Zn3Be2S5 (P21/c) (at 300 K) was studied in ML-r2SCAN+rVV10, where its percentage of lattice thermal conductivity from wave-like tunnelling equals 2.

Within ML-r2SCAN with HSE06 band edges, a La atom occupying a Ca lattice site in Ca3GeO (Pm-3m) (remark: further charges may be stable) is found to have a (0/+) CTL below the CBM of 0.0 eV.